Estimated by a model fitted to DFT

- Pt(100) [Fm-3m]/SiC(110) [F-43m] stack: estimated r2SCAN+rVV10 (remark: this method failed a lab check: work of separation) ideal work of separation 4.13 J m-2
- V3Si(110) [Pm-3n]/SnO2(110) [P42/mnm] stack: estimated r2SCAN+rVV10 (remark: this method failed a lab check: work of separation) ideal work of separation 3.62 J m-2
- Gd2BiO2(001) [I4/mmm]/TiSi2(111) [Fddd] stack: estimated r2SCAN+rVV10 ideal work of separation 2.22 J m-2
- Ni2In3(0001) [P-3m1]/ErMg(111) [Pm-3m] stack: estimated r2SCAN+rVV10 ideal work of separation 2.78 J m-2